ML-DFT-r2SCAN predicts that SiP [I4/m] (at T = 300 K) has a lattice thermal conductivity κ_pure of isotopically pure material of 34 W/mK.
ML-DFT-r2SCAN predicts that SiO₂/HfO₂ (amorphous, oxide dipole layer with Al/Po = 50/50) (remark: a learned potential made the glass; this method failed a lab check; the HfO2 is largely crystalline) has a Vth change of -0.600 V.